# Machine-learning estimates for known or invented materials

BaZrN2 (barium zirconium nitride) (I41/amd), neutral nitrogen vacancy (V_N), nitrogen chemical potential at its upper limit / ML-r²SCAN / E_f 2.62 eV
PdW23N48 (palladium tungsten nitride) (C222), neutral nitrogen vacancy (V_N), nitrogen chemical potential at its upper limit / ML-r²SCAN / E_f 0.98 eV
Sc-Zr-Co-Ru compound ScZrCoRu (P-3m1), neutral cobalt vacancy (V_Co), cobalt chemical potential at its upper limit / ML-r²SCAN / E_f 1.07 eV
CuAsTeSe (P21/c), neutral Se vacancy, Se-rich / ML-r2SCAN+rVV10 / E_f 1.80 eV
Sm6WO12 (samarium tungsten oxide) (R-3), neutral tungsten vacancy (V_W), tungsten chemical potential at its upper limit / ML-r²SCAN / E_f 15.93 eV
Ba3CaO4 (barium calcium oxide) (R-3), neutral calcium vacancy (V_Ca), calcium chemical potential at its upper limit / ML-r2SCAN+U / E_f 7.61 eV
Ti3WN4 (titanium tungsten nitride) (I-43m), neutral nitrogen vacancy (V_N), nitrogen chemical potential at its upper limit / ML-r²SCAN / E_f 1.09 eV
Mg2Ga9Al (P-62m), neutral Ga vacancy, Ga-rich / ML-r²SCAN / E_f -0.07 eV
LaY3Hf2Ta2N10 (Pm), neutral N vacancy, N-rich / ML-r²SCAN / E_f 1.94 eV
Ag3NbSe4 (silver niobium selenide) (P-43m), neutral silver vacancy (V_Ag), silver chemical potential at its upper limit / ML-r2SCAN+rVV10 / E_f 0.82 eV
BaAl2Fe8Ge3 (barium aluminum iron germanide) (P4/mmm), neutral barium vacancy (V_Ba), barium chemical potential at its upper limit / ML-r²SCAN / E_f 2.83 eV
cesium tetrabromothallate (CsTlBr4) (P21/c), neutral thallium vacancy (V_Tl), thallium chemical potential at its upper limit / ML-r2SCAN+rVV10 / E_f 3.42 eV